Estimates, from a fitted model

For each compound: ML-estimated atomic volume [Å³ per atom]; ML-estimated highest Raman-active frequency [cm⁻¹]; ML-estimated θ_D [K]; ML-estimated Young's modulus [GPa]; ML-estimated shear modulus [gigapascals]
CuBH4S4Cl, 15.47 2827 270 29.2 11.3
Tl7Ba2N, 28.7 220 100 29.1 11.0
TaCrMn2O6, 10.89 779 500 212 86
Rb21As12N3O16, 24.6 872 200 29.5 11.5
Ba3Ho2TeO5, 20.8 609 250 92 35.8
HgCu2GeSe3S, 22.1 349 220 63 23.7
CoFe8Nd4Sr4O23, 12.11 691 440 180 71
InCeSe2O, 22.1 420 220 72 27.6
Sr3In2Si3O12, 12.51 952 530 176 71
In4Sc5S, 21.9 304 300 104 40.4
TiMgSr2S5, 22.3 442 330 79 31.3
BaHBrO4, 15.69 1615 250 41.8 16.3
Ho4Si2Se3O7, 15.03 850 350 144 57
Pb4Na2CI6O4, 27.6 926 120 23.4 9.2
GaNa3K6Sb4, 34.9 232 190 23.0 9.2
IrGe3P3, 17.39 411 430 202 82
Ce3CCd2F3, 19.76 446 260 91 35.2
Ta3HN5, 10.48 1506 410 295 117
CrSr2KF8, 14.92 530 360 69 27.6
Fe4La5I4, 28.9 232 170 42.5 15.7
Cu5Cl2O4, 14.05 631 270 61 22.9
Al2Cr, 14.32 372 520 161 64
AlNaK2As2, 27.2 368 250 35.3 14.2
ReMg2Er, 21.0 290 260 94 36.9